Surrogate-model predictions

According to surrogate HSE06, a nearest-neighbor pair of interstitial N and an Y_Hf substitution in monoclinic HfO2 (remark: shallow levels aren't counted) has a transition level above valence band (+1/0) of 2.21 eV.